ML-r²SCAN with HSE06's shift predicts that a-Hf–Te–Se–S (21 at.% Hf, 59 at.% Te, 13 at.% Se and 7 at.% S) (remark: a learned potential made the glass; this method failed a lab check) has a predicted optical band gap (Tauc) of 1.01 eV.
ML-r2SCAN meta-GGA predicts that amorphous Hf78Al13Nb9 oxide (remark: a learned potential made the glass) has a total dielectric constant (electronic + ionic) of 18.5.
ML-r2SCAN meta-GGA predicts that the Vac_Ba^0 defect in Ba14Zr3Ti10PdO41 [I4mm] (Ba-rich) has an energy of formation of 7.45 eV.
ML-r2SCAN meta-GGA gives KNaCuAsSe4 [I-4] a r2SCAN high-frequency relative permittivity of 7.26.
ML-r²SCAN with HSE06 band edges gives a NiSi2/β-Ga2O3(001) stack (remark: this method failed a lab check) an n-SBH of 0.42 eV.
ML-r2SCAN meta-GGA predicts that the Vac_La^0 defect in LaNbIn2 [Fmmm] (La-rich) has an energy of formation of 2.90 eV.
ML-r²SCAN+rVV10 predicts that the (110) surface of La3InTe5 [Cmcm] has a surface energy γ of 0.51 J m-2.
ML-r²SCAN+U predicts that ZrCo3Ni2O9 [P1] (remark: without LO-TO splitting) has a top zone-centre optical mode of 688 cm-1.
ML-r2SCAN meta-GGA gives Ca2InSbO6 [P21/c] a m_e* of 0.41 mₑ.
ML-r²SCAN+rVV10 predicts that fcc Rh(111) on a rutile CoF2(101) substrate (remark: this method failed a lab check) has an interfacial work of separation of 1.26 J m-2.
ML-r2SCAN meta-GGA predicts that a VSb2/ZnO(0001) stack has an interfacial energy σ of 0.29 J m-2.
ML-HSE06 + spin-orbit coupling predicts that the ZnCdSe (Zn content 50%)/GaAsP (P content 50%) interface (substrate: GaAs(110)) (remark: this method failed a lab check) has a band offset CBM(GaAs0.5P0.5) − CBM(Zn0.5Cd0.5Se) of 0.45 eV.